Estimates from a network trained on simulations (not calculations)

Within ML-r2SCAN, Ba in dilute solid solution in Te (tellurium) (Fm-3m) is found to have a heat of solution with respect to the pure elemental solute of -2.82 eV.
amorphous Au41Na38Si21 oxide was studied in ML-r2SCAN with HSE06's shift (remark: a learned potential made the glass; this method failed a lab check), where its predicted Tauc-plot optical bandgap equals 3.42 eV.
Within ML-r2SCAN, Dy2OsB6 (R3) is found to have an elastic shear modulus of 165 GPa.
the PdBi2/single-layer bismuth oxybromide junction was studied in ML-r2SCAN+rVV10 with HSE06 band edges (remark: this method failed a lab check), where its barrier height Φ_Bn equals -0.44 eV.